Machine-learning estimates, not calculations

Formula, Functional, Remark, Work of separation [J/m²]
Ti2Se(010)/tetragonal MoO2(101) interface, ML-r²SCAN+rVV10, -, 2.7
Pd3Te2(110)/NiSi(001) interface, ML-r²SCAN+rVV10, -, 2.6
SrNb2O6(010)/GaSb(110) interface, ML-r²SCAN+rVV10, -, 0.4
P4/nmm BaHCl(001) on Fd-3m Ge(100), ML-r²SCAN+rVV10, -, 0.4
MgS(100)/Au2O3(010) interface, ML-r²SCAN+rVV10, -, 2.1
Pnma IrGe(001) on P4/nmm AgLaOS(001), ML-r²SCAN+rVV10, this method failed a lab check: work of separation, 1.8
I-42d CuGaSe2(110) on R-3m RbLaO2(10-14), ML-r²SCAN+rVV10, -, 0.4
I4/mmm MoSi2(101) on Fm-3m TaN(100), ML-r²SCAN+rVV10, -, 2.8
V(100)/Zr9S2(001) interface, ML-r²SCAN+rVV10, -, 3.7
PtSn2(111)/Ni3S2(01-12) interface, ML-r²SCAN+rVV10, -, 2
WSi2(001)/Sr2Nb5O9(001) interface, ML-r²SCAN+rVV10, -, 1.5
Nb5Si3(110)/Mo2C(111) interface, ML-r²SCAN+rVV10, -, 4.4
TiRe(100)/YSb(100) interface, ML-r²SCAN+rVV10, -, 3.6
P3121 BaZnO2(0001) on P63/mmc K3As(10-10), ML-r²SCAN+rVV10, -, 0.9
VH2(111)/cubic TaN(100) interface, ML-r²SCAN+rVV10, -, 2.3
AuSn(0001)/LaCd(110) interface, ML-r²SCAN+rVV10, -, 2.4
IrO2(110)/PbTe(100) interface, ML-r²SCAN+rVV10, this method failed a lab check: work of separation, 1.3
TeO2(110)/ZnTe(110) interface, ML-r²SCAN+rVV10, -, 0.4
PdSb2(111)/Tm(0001) interface, ML-r²SCAN+rVV10, -, 3.3
NbRh3(100)/Ag(100) interface, ML-r²SCAN+rVV10, -, 3.3
Li(110)/TiSi(210) interface, ML-r²SCAN+rVV10, -, 1.8
TmAu(110)/InNbO4(010) interface, ML-r²SCAN+rVV10, this method failed a lab check: work of separation, 2.4
PdCu3(100)/CuSbS2(001) interface, ML-r²SCAN+rVV10, this method failed a lab check: work of separation, 1.5
Fm-3m Cs2TeBr6(100) on Pa-3 FeS2(100), ML-r²SCAN+rVV10, -, 0.3